ML estimates for possibly hypothetical materials:

Compound & Symmetry & Case & Method & Remark & Result \\
\hline
interface between a-ScTaO₄ and GaSb & - & - & ML-r2SCAN with hybrid band edges & a learned potential made the glass; this method failed a lab check & barrier height for electrons going from GaSb to ScTaO₄ 1.8 eV \\
CoNi₇As₁₆O₄₈ & P-1 & - & ML-HSE & - & estimated electronic band gap 3.2 eV \\
Be₅Te₄Se & P3m1 & - & ML-r2SCAN+rVV10 & - & shear modulus 44 GPa \\
AlAs(110) contacted by Zr₂Ni & - & - & ML-r2SCAN with HSE06 band edges & this method failed a lab check & n-type Schottky barrier 0.6 eV \\
MgSrSbF & P4/nmm & Li_{Mg} & ML-r2SCAN with HSE06 band edges & further charges may be stable & trap level E_t − E_v (0/-) 0.0 eV \\
RuZr₃O & Cmcm & (010) face & ML-r²SCAN & - & ΔE_H* (r2SCAN) -1.1 eV \\
Sn₃Dy₄O₁₂ & P-1 & - & ML-HSE & 4f levels left out & estimated electronic band gap 4.4 eV \\
W₂C(101)/Pd(111) interface & - & - & ML-r2SCAN+rVV10 & this method failed a lab check & work of separation (WoS) 4.2 J/m2 \\